Output of a DFT surrogate for materials that may not exist

ML-r2SCAN+rVV10 predicts that ordered BaAuSb₀.₅As₀.₅ (P6̄m2) has a mean sound velocity v_m of 2.2 km s⁻¹. ML-r2SCAN meta-GGA predicts that Ta₆Mo₅Mn (Immm) has a mean sound velocity v_m of 2.9 km s⁻¹. ML-r2SCAN meta-GGA gives MgPt₇Sn₂P₂ (I4/mmm) a mean sound velocity v_m of 2.3 km s⁻¹. ML-r2SCAN meta-GGA predicts that Y₇Sc₂NbNi₁₆P₁₄Rh₇ (P2/m) has a mean sound velocity v_m of 3.7 km s⁻¹. ML-r2SCAN+U+rVV10 gives cesium hexabromotungstate(IV) (Fm3̄m) a mean sound velocity v_m of 1.3 km s⁻¹. ML-r2SCAN meta-GGA predicts that NaCu₃H₂ (Cmmm) has a mean sound velocity v_m of 2.7 km s⁻¹. ML-r2SCAN meta-GGA predicts that Rh₃CuAl₄ (P4/mmm) has a mean sound velocity v_m of 4.1 km s⁻¹. ML-r2SCAN meta-GGA gives GaP₄₈Au₇ (P6/mmm) a mean sound velocity v_m of 3.0 km s⁻¹. ML-r2SCAN meta-GGA predicts that CuTi₂O₄ (C2/m) has a mean sound velocity v_m of 3.6 km s⁻¹. ML-r2SCAN+rVV10 gives Cs₃SmP₂Se₈ (P2₁/c) a mean sound velocity v_m of 1.6 km s⁻¹. ML-r2SCAN meta-GGA gives La3YCu4O10 (I4) a mean sound velocity v_m of 3.4 km s⁻¹. ML-r2SCAN meta-GGA gives ScRh₃C₄ (P6₃/m) a mean sound velocity v_m of 3.8 km s⁻¹.